Surrogate-model predictions

Pnma SrSnO3(001) on Fm-3m NaI(110) by estimated r2SCAN+rVV10 => work of separation 0.57 J/m²